{"formula": "ordered MgSe0.5S0.5", "sg": "P3m1", "case": "neutral Se-site vacancy, selenium chemical potential at its upper limit", "xc": "ML-r2SCAN+rVV10", "ΔE_f [eV]": 4.54}
{"formula": "As2Ir2O7", "sg": "Fd-3m", "case": "neutral O-site vacancy, oxygen chemical potential at its upper limit", "xc": "ML-r2SCAN", "ΔE_f [eV]": 1.86}
{"formula": "Co2Ni3Pt2", "sg": "C2/m", "case": "neutral Pt vacancy, Pt-rich", "xc": "ML-r2SCAN", "ΔE_f [eV]": 1.89}
{"formula": "Ba2InWO6 (barium indium tungsten oxide)", "sg": "R-3", "case": "neutral O-site vacancy, oxygen chemical potential at its upper limit", "xc": "ML-r2SCAN+U", "ΔE_f [eV]": 4.91}
{"formula": "Cd3(PO4)2", "sg": "P21/c", "case": "neutral O vacancy, O-rich", "xc": "ML-r2SCAN", "ΔE_f [eV]": 4.22}
{"formula": "Sb2AsSe", "sg": "Cm", "case": "neutral Se vacancy, Se-rich", "xc": "ML-r2SCAN", "ΔE_f [eV]": 0.97}
{"formula": "Cs3ScNb2O8 (cesium scandium niobium oxide)", "sg": "P-3m1", "case": "neutral Nb-site vacancy, niobium chemical potential at its upper limit", "xc": "ML-r2SCAN", "ΔE_f [eV]": 13.14}
{"formula": "Al4Se3 (aluminum selenide)", "sg": "Pnnm", "case": "neutral Se-site vacancy, selenium chemical potential at its upper limit", "xc": "ML-r2SCAN+rVV10", "ΔE_f [eV]": 3.16}